Surrogate-model predictions

At the estimated HSE06 level, Ta on Hf's site next to interstitial Mn in monoclinic HfO2 shows a charge-conserving binding energy for Ta_Hf(+1) + Mn_i(+1) → Ta_Hf–Mn_i(+2) of -0.01 eV.